Machine-learning estimates, not calculations

When the Ta2C(0001)/LuPd(100) interface is calculated with ML-predicted r²SCAN+rVV10, the work of separation is 3.7 J/m².
We ran ML-predicted r²SCAN+rVV10 on the ZrB12(111)/TaNi2(112) interface and found that its work of separation is 5.4 J/m².
When Rh(001) on Ta2O5(110) (B-type pentoxide structure) is calculated with ML-predicted r²SCAN+rVV10 (remark: this method failed a lab check: a work of adhesion's change between two substrates), the work of separation is 1.5 J/m².
We ran ML-predicted r²SCAN+rVV10 on the TaB2(0001)/Sr2Ge(100) interface (remark: this method failed a lab check: work of separation) and found that its work of separation is 1.7 J/m².
We ran ML-predicted r²SCAN+rVV10 on P63/mmc K3Sb(10-10) on Fd-3m ZnGa2O4(111) and found that its work of separation is 2.1 J/m².
When the Bi2O2Se(101)/ScAl3C3(0001) interface is calculated with ML-predicted r²SCAN+rVV10, the work of separation is 2 J/m².
We ran ML-predicted r²SCAN+rVV10 on P6/mmm HfB2(0001) on Pnma MoGe2(100) and found that its work of separation is 4.2 J/m².
We ran ML-predicted r²SCAN+rVV10 on the MgCu2(100)/AgYTe2(001) interface (remark: this method failed a lab check: work of separation) and found that its work of separation is 1.1 J/m².